Approximate values from a learned model for materials that may not exist (not calculations)

| compound | space group | functional | remark | result |
|---|---|---|---|---|
| cubic Rb3AuO(110) with a hexagonal CrSb(10-10) overlayer | - | ML-r²SCAN+rVV10 with HSE06 band edges | this method failed a lab check | electron barrier 0.63 eV |
| LaMnInTe3 | Pnma | ML-r²SCAN+rVV10 | - | hole mass 0.82 m_e |
| BaNpCl6 | R-3 | ML-r²SCAN+rVV10 | - | hole mass 21.1 m_e |
| amorphous Si15As23Te25Se37 (at.%) | - | ML-r²SCAN+D3 | a learned potential made the glass | formation energy -0.10 eV/atom |